Task: estimate the ML-r²SCAN result for a neutral S vacancy (V_S) in TiAsS [Immm, #71] (S-rich conditions).
Answer: defect formation energy 2.9 eV

Q: What does ML-r²SCAN give for a neutral Te vacancy (V_Te) in Ba3UTe7 [Imm2, #44] (Te-rich conditions)?
A: The defect formation energy is 0.6 eV.